Calculated results with some random noise added

Calculations on the S_O-Y_Hf pair in monoclinic HfO2 with approximate HSE06 (remark: a level of S_O–Y_Hf may be missing) yield a +1/-1 level below the conduction band minimum of 3.41 eV.

With approximate HSE06, we obtain for substitutional Al on the Ti sublattice next to Na on the Sr site in tetragonal SrTiO3 in I4/mcm (remark: sensitive to the host's soft mode; the perfect host can distort, which the reference lacks; the host may rearrange around Al_Ti–Na_Sr(0)) a E_C − ε(0/-2) of 2.9 eV.

Calculations on a vacancy of O next to a vacancy of Zr in zircon, ZrSiO4 with approximate HSE06 (remark: the host may rearrange around v_O–v_Zr(+3); v_O–v_Zr(+3) may not be converged; the host may rearrange around v_O–v_Zr(+2); v_O–v_Zr(+2) may not be converged) yield a CBM-referenced depth of ε(+3/+2) of 6.2 eV.

With approximate HSE06, we obtain for a nearest-neighbor pair of the Ga vacancy and Zn in place of one Ga atom in zinc-blende GaP (remark: Zn_Ga–v_Ga can rearrange into a lower defect) a -3/-4 transition level relative to the CBM (downward) of -0.03 eV.